{"compound": "Al₂SiO₅(001)–TiAl(101) interface", "method": "ML-r²SCAN+rVV10 with HSE06 band edges", "φ_Bn [eV]": 3.0}
{"compound": "LiF(001)–Co(0001) interface", "method": "ML-r²SCAN+rVV10 with HSE06 band edges", "φ_Bn [eV]": 6.4}
{"compound": "Al(001) on Li2O(110) (antifluorite structure)", "method": "ML-r²SCAN+rVV10 with HSE06 band edges", "φ_Bn [eV]": 2.6}
{"compound": "Zn(0001) on CaSnO3(001) (orthorhombic perovskite structure)", "method": "ML-r²SCAN+rVV10 with HSE06 band edges", "φ_Bn [eV]": 0.6}